formula & method & remark & separation work [J/m^2] \\
\hline
film of WC-type MoP(0001) on hexagonal MoTe2(0001) & ML-r2SCAN+rVV10 & this method failed a lab check & 1.8 \\
film of zircon-type ZrSiO4(100) on cubic BP(110) & ML-r2SCAN+rVV10 & this method failed a lab check & 1.1 \\